compound	functional	remark	electron injection barrier [eV]
hexagonal Cd (10-10) on top of tetragonal Pb2ZrTiO6 (110) [perovskite (100)]	ML-r2SCAN+rVV10 with HSE06 band edges	this method failed a lab check	0.80
monoclinic Pd7Se2 (001) on top of ScFe3N4 (010) [Cm] [wurtzite (11-20)]	ML-r2SCAN+rVV10 with HSE06 band edges	this method failed a lab check	1.28
B2 HoRh (110) on top of antifluorite Li2O (111)	ML-r2SCAN+rVV10 with HSE06 band edges	this method failed a lab check; 4f levels left out	3.09
Im-3m Nb(110) on Pm-3m CsPbCl3(100)	ML-r2SCAN+rVV10 with HSE06 band edges	this method failed a lab check	0.72
hexagonal YCu5 (0001) on top of cubic NaBr (100)	ML-r2SCAN+rVV10 with HSE06 band edges	this method failed a lab check	1.40
fcc Au (111) on top of orthorhombic InPO4 (112), coincidence cell 2	ML-r2SCAN+rVV10 with HSE06 band edges	this method failed a lab check	1.67
hexagonal C (0001) on top of tetragonal K2MgH4 (001)	ML-r2SCAN+rVV10 with HSE06 band edges	this method failed a lab check	4.13
orthorhombic Co2Si (001) on top of rhombohedral CuAlO2 (01-12)	ML-r2SCAN+rVV10 with HSE06 band edges	this method failed a lab check	1.79